Formula, Symmetry, Functional, Result
Br12Cs9F7H2, "C2/m, #12", ML-r2SCAN+rVV10, hole effective mass mh* 7.4 m₀
Cs2Cd3S4, Ibam, ML-r2SCAN+rVV10, hole effective mass mh* 1.84 m₀
Ba4PbSe5, "I4, #79", ML-r2SCAN+rVV10, hole effective mass mh* 1.40 m₀
P2SiSr, "P-1, #2", ML-r2SCAN+rVV10, hole effective mass mh* 1.05 m₀
Ac4Cl24Cs7K4Rb, "C2/m, #12", ML-r2SCAN+rVV10, hole effective mass mh* 9.7 m₀
Cs3IrRh2Se6, "C2/m, #12", ML-r2SCAN, hole effective mass mh* 1.71 m₀
BaO8TeV2, "C2/m, #12", ML-r2SCAN, hole effective mass mh* 2.97 m₀
ZrSi2N4, R-3, ML-r2SCAN, hole effective mass mh* 2.01 m₀
CsF4KRb2, "Cmcm, #63", ML-r2SCAN, hole effective mass mh* 7.1 m₀
GaIn2Te4Tl, "I222, #23", ML-r2SCAN, hole effective mass mh* 0.43 m₀
AgCuSiSrTe4, "Pc, #7", "ML-r2SCAN+rVV10, without spin-orbit coupling, averaged at 300 K, over all directions", mean hole effective mass mh* 0.64 m₀
Sr4AlSbO8, Cmmm, ML-r2SCAN, hole effective mass mh* 2.03 m₀
CaF12MnSnSr, "C2/m, #12", ML-r2SCAN+U, hole effective mass mh* 16.3 m₀
CeCsLiS3, "Cmcm, #63", ML-r2SCAN, hole effective mass mh* 2.35 m₀
aluminum perrhenate, "Ia-3, #206", ML-r2SCAN+rVV10, hole effective mass mh* 11.2 m₀
Ca2MgP2, "P-4m2, #115", "ML-r2SCAN+rVV10, without spin-orbit coupling, averaged at 300 K, over all directions", mean hole effective mass mh* 1.02 m₀
HfN2Pb, "P-3m1, #164", ML-r2SCAN, hole effective mass mh* 0.41 m₀
Cs2H6KY, "P21, #4", ML-r2SCAN, hole effective mass mh* 2.38 m₀
AuBaBiCa, "F-43m, #216", ML-r2SCAN+rVV10, hole effective mass mh* 0.213 m₀
AsBa3Bi, "Pnma, #62", ML-r2SCAN+rVV10, hole effective mass mh* 1.55 m₀
BiClHgO2, "C2/c, #15", "ML-r2SCAN+rVV10, averaged at 300 K", mean hole effective mass mh* 2.11 m₀
RbNa3Mn3Cl10, I4/mmm, ML-r2SCAN+U+rVV10, hole effective mass mh* 5.1 m₀
boron phosphide, "P63mc, #186", ML-r2SCAN+rVV10, hole effective mass mh* 0.41 m₀
La3N5S2Ta2, "I4/mmm, #139", ML-r2SCAN, hole effective mass mh* 0.79 m₀
K3Na3MgBr8, R-3m, ML-r2SCAN+rVV10, hole effective mass mh* 4.0 m₀
IO4SY, "P21/c, #14", ML-r2SCAN, hole effective mass mh* 1.47 m₀
F8HfSr2, "I-42m, #121", ML-r2SCAN, hole effective mass mh* 10.7 m₀
Bi3InMo2O12, C2/c, ML-r2SCAN, hole effective mass mh* 3.6 m₀
Cl8PaRb2Tl, "P2/m, #10", ML-r2SCAN+rVV10, hole effective mass mh* 2.61 m₀
Y2Mg3P4, R-3m, ML-r2SCAN+rVV10, hole effective mass mh* 0.48 m₀
CoRuAsO6, P-31c, ML-r2SCAN+U, hole effective mass mh* 3.04 m₀
CdCr4MgO8, "F-43m, #216", ML-r2SCAN, hole effective mass mh* 6.1 m₀